Machine-learning estimates, not calculations

1. zircon-type ZrSiO4, pair made of P at the Si position and interstitial vanadium: ML-predicted HSE06 association energy (EF at the VBM, energy released on pairing) -0.91 eV
2. zinc-blende SiGe, complex of niobium in place of one silicon atom and phosphorus replacing a silicon atom, an ordered alloy: surrogate HSE06 defect-pair binding energy for Nb_Si(-1) + P_Si(+1) → Nb_Si–P_Si(0) 0.39 eV